{"compound": "monoclinic Zn3CdGa4Cu4S12", "space_group": "Cm", "method": "ML-r2SCAN+rVV10", "hole mass [m_e]": 0.95}
{"compound": "single-layer SnSe2 supported on TiC(100)", "method": "ML-r2SCAN+rVV10", "unrelaxed work of separation [J/m²]": 0.62}
{"compound": "rhombohedral Pd20Te7(11-20)/quartz-type AlAsO4(10-12) interface, fit 2", "method": "ML-r2SCAN+rVV10 with HSE06 band edges", "remark": "this method failed a lab check", "electron barrier [eV]": 2.14}
{"compound": "rhombohedral Ca2Hf7O16", "space_group": "R-3", "system": "C dopant on an O site, in the growth that favours it most", "method": "ML-r2SCAN with HSE06 band edges", "remark": "further charges may be stable", "formation energy with Fermi level in mid gap [eV]": 3.31}
{"compound": "monoclinic AgSn2H2IBr2", "space_group": "C2/m", "method": "ML-HSE06", "estimated band gap [eV]": 2.26}
{"compound": "amorphous antimony-selenium-sulfur (19 at.% Sb, 45 at.% Se and 36 at.% S)", "method": "ML-r²SCAN", "remark": "a learned potential made the glass", "static dielectric constant": 13.2}
{"compound": "hexagonal Rb2S2", "space_group": "P-62m", "system": "Ge dopant on a S site, in the growth that favours it most", "method": "ML-r2SCAN+rVV10 with HSE06 band edges", "remark": "further charges may be stable", "formation energy with Fermi level in mid gap [eV]": 3.20}
{"compound": "rhombohedral LaAmO4(01-12) surface", "space_group": "R-3m", "method": "ML-RPBE", "adsorption energy of Cl by RPBE [eV]": 0.36}
{"compound": "orthorhombic SrH2(001)/t-ZrO2(100) heterostructure", "method": "ML-r2SCAN+rVV10 with HSE06 band edges", "valence offset (film less substrate) [eV]": 1.27}
{"compound": "interface between crystalline Pt3WN4 and a-ZrO2", "method": "ML-r²SCAN", "remark": "a learned potential made the glass; this method failed a lab check", "effective work function [eV]": 4.52}
{"compound": "cubic NaBr(100) on a t-ZrO2(001) substrate, fit 2", "method": "ML-r2SCAN+rVV10", "remark": "this method failed a lab check", "work of separation [J/m²]": 0.38}
{"compound": "amorphous Co73B27 oxide", "method": "ML-r²SCAN", "remark": "a learned potential made the glass", "static dielectric constant": 10.7}
{"compound": "amorphous Ta17.6Zr7.6Hf5.2O69.6", "method": "ML-r2SCAN+rVV10", "remark": "a learned potential made the glass", "formation energy [eV/atom]": -3.28}
{"compound": "hexagonal Ca6GaN5", "space_group": "P63/mcm", "method": "ML-r²SCAN", "mean linear thermal expansion at 300 K [ppm/K]": 10.9}
{"compound": "Na3Ca2TaO6", "space_group": "C2/m", "system": "(131) surface", "method": "ML-r2SCAN+U", "ionization potential [eV]": 4.58}
{"compound": "Zr3Fe on amorphous Al2O3", "method": "ML-r²SCAN", "remark": "a learned potential made the glass", "unrelaxed work of separation [J/m²]": 3.37}
{"compound": "monoclinic SrHoAgS3", "space_group": "C2/m", "system": "neutral S vacancy, S-rich", "method": "ML-HSE06+D3", "formation energy [eV]": 2.63}
{"compound": "triclinic Zr3TiZn4F24(101) surface", "space_group": "P1", "method": "ML-r²SCAN", "surface energy [J/m²]": 0.39}
{"compound": "tetragonal ZnBeSe2", "space_group": "I-42d", "system": "N dopant on a Se site", "method": "ML-r2SCAN with HSE06 band edges", "remark": "further charges may be stable", "transition level above valence band (0/-1) [eV]": 0.13}
{"compound": "Ca0.5Pb0.5HfO3/Sr0.5Pb0.5ZrO3 on PbTiO3(001)", "method": "an ML model of a dielectric-dependent hybrid + spin-orbit coupling", "remark": "this method failed a lab check", "hole barrier from the first layer into the second [eV]": 0.12}
{"compound": "monoclinic BiIBr4(010) surface", "space_group": "C2/c", "method": "ML-r2SCAN+D4", "ionization potential [eV]": 7.01}
{"compound": "monoclinic In2RuSe5", "space_group": "C2/c", "method": "ML-r²SCAN", "estimated band gap [eV]": 0.27}
{"compound": "lithium in silver at 650 K", "method": "ML-r²SCAN", "free energy of segregation to grain boundaries [eV]": -0.09}
{"compound": "amorphous SiO2/HfO2 with an oxide layer of 50% Be and 50% Sn", "method": "ML-r²SCAN", "remark": "a learned potential made the glass; this method failed a lab check; the HfO2 is largely crystalline", "threshold shift [V]": 0.024}